Surrogate-model predictions for possibly hypothetical materials (not first-principles results):

Calculations on a film of Au(001) on Hf-terminated SrHfO₃(010) with ML-r2SCAN+rVV10 with HSE06 band edges yield a Schottky barrier height for electrons of 3.1 eV.